Approximate values from a learned model.

Formula  Space group  System  Theory  Remark  Result
SrCdBeSb2  P3m1, No. 156  -  ML-r2SCAN  -  formation enthalpy -0.5 eV/atom
Y2Sc4ZnGa8Pd  C2/m  -  ML-r2SCAN  -  rigidity modulus 58 GPa
Zr2VZn  I4/mmm, No. 139  (105) facet  ML-r2SCAN  -  surface formation energy 1.8 J/m^2
HfUSnS2Cl8  C2/m  -  ML-r2SCAN+rVV10  -  average electron effective mass 21 m_0
ZrAuZnIn  Pmmm, No. 47  -  ML-r2SCAN  -  bare plasma frequency ω_pl 4.9 eV
RbMoO(PO4)Cl  P4/nmm, No. 129  -  ML-r2SCAN+U  -  estimated bandgap 2.4 eV
Co4BFe3  I4/mmm, No. 139  -  ML-r2SCAN  -  formation enthalpy -0.1 eV/atom
In0.875Ga0.125As0.125P0.875–AlAs1−xSbx (x = 0.625) heterointerface on a (001) GaAs substrate  -  -  ML-HSE06+SOC  this method failed a lab check  band offset VBM(In0.875Ga0.125As0.125P0.875) − VBM(AlAs0.375Sb0.625) -0.6 eV
R-3m KLaO2(10-14) on P-3m1 HfS2(0001)  -  -  ML-r2SCAN+rVV10 with HSE06 band edges  -  band offset VBM(KLaO2) − VBM(HfS2) 0.7 eV
W3MoO12  P1  -  ML-r2SCAN+U  -  ion-clamped dielectric constant 5.3
MgThV2O6  P1, No. 1  -  ML-r2SCAN+U and HSE06  -  static dielectric constant 19
amorphous Lu83C17 oxide  -  -  ML-r2SCAN with HSE06's shift  a learned potential made the glass; this method failed a lab check  estimated optical gap E_opt from Tauc extrapolation 5.1 eV
YPtZn  Cmcm, No. 63  -  ML-r2SCAN  -  K_0 112 GPa
Zr3W/a-ZrO2, with 2 O/nm² at the interface  -  -  ML-r2SCAN  a learned potential made the glass  unrelaxed work of separation 4.0 J/m^2
LiZnAs  F-43m  -  ML-r2SCAN  -  ion-clamped dielectric constant 10
amorphous SiO2/HfO2 with a mixed-oxide dipole layer (75% Ho, 25% Dy)  -  -  ML-r2SCAN  a learned potential made the glass; this method failed a lab check; the HfO2 is largely crystalline  ΔVt -0.35 V
InAs0.9375P0.0625/In0.6875Ga0.3125As0.6875P0.3125 on InP(001)  -  -  ML-HSE06+SOC  this method failed a lab check  band offset VBM(InAs0.9375P0.0625) − VBM(In0.6875Ga0.3125As0.6875P0.3125) 0.2 eV
LiTlSiF6  P-1, No. 2  -  ML-r2SCAN  -  effective mass of a hole (m*_h) 4 m_0
LuSb15Cl48  Cm  (110) surface  ML-r2SCAN+rVV10  -  surface formation energy 0.2 J/m^2
Sb3Ag/a-ZrO2, with 4.5 O/nm² at the interface  -  -  ML-r2SCAN  a learned potential made the glass  unrelaxed work of separation 2.2 J/m^2
ordered Ba0.5Ca0.5La  P4mm, No. 99  -  ML-r2SCAN  -  resistivity ρ at 300 K 103 μΩ-cm
ZnGa4As4Te  I-4, No. 82  migration of the zinc interstitial, ion charge: 2, path: the easiest  ML-r2SCAN on a learned potential's paths  -  migration barrier 0.5 eV
InOBr  C2/m, No. 12  (110) facet, from the bulk band edges  ML-r2SCAN+rVV10  -  valence band maximum below the vacuum level 7.3 eV
Li2MgCr2H2S6  P-1, No. 2  -  ML-r2SCAN  -  average electron effective mass 3 m_0
La5Ga9Ni21Rh2  C2/c, No. 15  -  ML-r2SCAN  -  resistivity ρ at 300 K 72 μΩ-cm
Th2Fe17Si16SnRu15  P1, No. 1  -  ML-r2SCAN  -  formation enthalpy -0.4 eV/atom
IrO2(110)/Ca2Ge(100) Schottky contact  -  -  ML-r2SCAN+rVV10 with HSE06 band edges  this method failed a lab check  electron Schottky barrier 0.6 eV
ZrZn6Cu3Pb4O19  P1, No. 1  (112) facet  ML-r2SCAN+rVV10  -  surface formation energy 1.1 J/m^2
Sr2Au2BiSb  P-6m2, No. 187  paired Sr-on-Au and Au-on-Sr antisites, charge: 0  ML-r2SCAN  -  antisite pair formation energy (nearby sites) 3.4 eV
Th2TcCo3  P63/mmc, No. 194  (10-10) facet  ML-r2SCAN  -  WF 3.0 eV
ZrNi4Sn  F-43m, No. 216  (100) facet  ML-RPBE  -  energy of hydrogen adsorption with the revised Perdew–Burke–Ernzerhof (RPBE) functional -0.5 eV
CsMnPO3F3  P21, No. 4  (10-2) facet, from the bulk band edges  ML-HSE06  -  valence band maximum below the vacuum level 7.4 eV